Within ML-DD-r2SCANH with spin-orbit coupling, Cd3(TeO3)2Br2 (C2/m) is found to have an excess of the least direct gap over the band gap by DD-r2SCANH of 0.07 eV.
MgAl2SiP4 (Pc) was studied in ML-DD-r2SCANH, where its excess of the least direct gap over the band gap by DD-r2SCANH equals 0.03 eV.
Mg₂ZrO₄ (Pm) was studied in ML-DD-r2SCANH with spin-orbit coupling, where its excess of the least direct gap over the band gap by DD-r2SCANH equals 0.05 eV.
Tl₂CrO₄ (C2/m) was studied in ML-DD-r2SCANH, where its excess of the least direct gap over the band gap by DD-r2SCANH equals 0.20 eV.